ML-HSE06 gives K₃AgMo₂O₈ [P-3m1] a high-frequency dielectric constant of 2.97. ML-r2SCAN and r2SCAN+rVV10 gives SrGa₂Te₄ [I422] a high-frequency dielectric constant of 8.3.